Estimates, from a fitted model

# ML-estimated rigidity modulus [GPa]; ML-estimated bulk modulus [GPa]; ML-estimated heat of formation [eV/atom]; ML-estimated Debye temperature Θ_D [K]
HoCuGe is 58, 95, -0.68, 344
Ta0.94Hf0.06C0.994 is 220, 342, -0.75, 589
Hf2Bi2Pb2WO12 is 47.0, 93, -2.22, 291
Fe0.97Ni0.03 is 76, 156, 0.01, 456
CrMnMg is 49.8, 78, 0.01, 419
Ca4La2ZnSn4 is 30.3, 47.4, -0.75, 253
Ta0.9Mo0.1C0.98 is 217, 344, -0.68, 594
La0.22Ca0.78B6 is 112, 165, -0.44, 870
TmGa2Pt is 52, 119, -0.92, 271
Pr2Sn (I4/mmm) is 28.0, 52, -0.73, 210
LiDyHf2Ge3 is 60, 104, -0.75, 295
Ni4Sb9.06Sn2.94 (Im-3) is 40.3, 81, -0.22, 236
TlMoSe is 17.7, 35.1, -0.32, 154
Nb0.9Zr0.1C0.969 is 201, 288, -0.75, 769
HfTi6Sn3C4 is 97, 158, -0.81, 488
Ca4Mg2Ga3As7 is 33.0, 54, -0.89, 293
TaInMo2 is 95, 194, -0.06, 342
Cr2GeN is 84, 172, -0.40, 486
CsGdTe3W2O17 is 42.2, 82, -1.90, 320
Sr2HgSb2 is 20.5, 39.3, -0.84, 187
Mg2GeS4 is 29.9, 56, -1.19, 375
NbTiPt (Im-3m) is 70, 205, -0.65, 298
La1.98Eu0.02O3 is 44.0, 111, -3.75, 348
MnH6IO6 is 15.3, 31.8, -1.03, 311